These calculated values have been blurred a little, so none is exact.

Approximate r2SCAN with HSE06 band edges puts the electron barrier for a ZrW<sub>2</sub>/4H-SiC(0001) stack (remark: this method failed its lab check) at about 1.03 eV.
What does approximate r²SCAN give for the migration barrier (within the (1 0 0) plane) of migration of the Co interstitial in hafnium oxide (P2<sub>1</sub>/c, monoclinic, neutral, unpaired electrons: 1)? 2.53 eV.
Approximate HSE06 with spin–orbit coupling shift of the electron barrier for substitutional Al on Si site 3 (2 Ge and 2 Si neighbours) in plane 2 of the a-Ti<sub>0.50</sub>(Si,Ge)0.50/Si<sub>0.5</sub>Ge<sub>0.5</sub> contact (wide sample 6): about 0.00 eV.
We consider migration of the F interstitial in indium phosphide (F-43m, zinc-blende, -1 charge state), for which the approximate HSE migration barrier (in all three dimensions) is about 1.0 eV.
In the approximate r²SCAN description of a F substitutional on O next to a F substitutional on O (F<sub>O</sub>–F<sub>O</sub>) in anatase (titanium dioxide), the lowest energy found relative to the nearest pair (charge +2, 4.51 Å apart) is about -0.21 eV.
The table lists the approximate r²SCAN segregation energy (from the interior of GaAs) for In replacing Al or Ga at the interface of AlAs grown on GaAs(001) (sheet concentration of 1.56×10¹⁴ atoms/cm²) as about 0.0 eV.
Based on approximate r²SCAN, the migration barrier (in all three dimensions) for migration of the Au interstitial in germanium (Fd-3m, diamond-cubic, +1 charge state) is estimated at 0.0 eV.
Question: For V<sub>O</sub>-mediated F<sub>O</sub> diffusion in hafnium silicate (I4<sub>1</sub>/amd, zircon-type, +3 charge state) (remark: The guest and the vacancy have formal charges of one sign, so they may repel, and be kept together only by the definition; The r2SCAN search in 324 sites also met a path whose top is at only about 1.7 eV), what is the top of the highest hop in which the guest moves in approximate HSE? Answer: about 2.2 eV.
Result for SiH on antimonene, approximate r2SCAN+rVV10 with HSE06 band edges level, electron barrier from the lower sheet into the upper: about 0.88 eV.
In this work, the work of separation for I-42m Cu2CdGeTe4(001) on Pbam PbZrO3(001) at the approximate r2SCAN+rVV10 level is 0.66 J/m².
The approximate r²SCAN data give the binding energy (positive if they attract) (C_O(+4) + F_i(-1) → C_O–F_i(+3)) for an interstitial F atom next to a C substitutional on O (F<sub>i</sub>–C<sub>O</sub>) in bixbyite indium oxide (remark: C_O–F_i(+3) can rearrange into a lower defect; C_O–F_i(+3) may not be converged; the host may rearrange around C_O(+4); F_i can rearrange into a lower defect) as 1.5 eV.
